Machine-learning estimates for known or invented materials (not first-principles results)

WO(SbO4) (C2/c)
functional: ML-r²SCAN+U
effective mass (holes): 4.7 m_0

film of CdTc on amorphous ZrO2, with 4.5 interfacial O atoms per nm²
functional: ML-r²SCAN
remark: a learned potential made the glass
unrelaxed work of adhesion: 2.40 J m⁻²

(102)-oriented MgIn2SnAs4 surface (I-42m)
functional: an ML model of the study of adsorption in HSE06+D4 (starting from r²SCAN+rVV10's structures)
ΔE_O* (HSE06+D4): 0.60 eV

NbGa3 (Pm-3m)
functional: ML-r²SCAN, from the Fermi surface
mean intraband plasma frequency: 5.43 eV

Bi2Se3O10 (110) deposited on Ag2SiO3 (001)
functional: ML-r²SCAN+rVV10 with HSE06 band edges
Ev(Bi2Se3O10) - Ev(Ag2SiO3): -1.61 eV

Pm-3m ScPd3(110) on F-43m SiGe(110), fit 2
functional: ML-r²SCAN+rVV10 with HSE06 band edges
remark: this method failed a lab check
n-type Schottky barrier: 0.86 eV

Ca8Al10O5(BO3)12 (P-1), V_B, under the most favorable growth conditions for the defect
functional: ML-r²SCAN with HSE06 band edges
remark: further charges may be stable
formation energy for EF in the middle of the band gap: 4.06 eV

ErVO4 (I41/a)
functional: ML-r²SCAN
effective mass (holes): 3.07 m_0

a-InCaHfOx (In:Ca:Hf = 41:32:27)
functional: ML-r²SCAN+rVV10
remark: a learned potential made the glass
formation energy E_f: -2.78 eV/atom

R-3m CdCl2(0001) on Fm-3m Cu(110), fit 2
functional: ML-r²SCAN+rVV10
remark: this method failed a lab check
ideal work of separation: 0.56 J m⁻²

GdGe4Sb2Mo6 (P6/mmm)
functional: ML-r²SCAN
Drude plasma energy ħΩ_p: 3.16 eV

Ca5Ge3 on 3C-SiC(110)
functional: ML-r²SCAN with HSE06 band edges
remark: this method failed a lab check
n-type Schottky barrier: 0.66 eV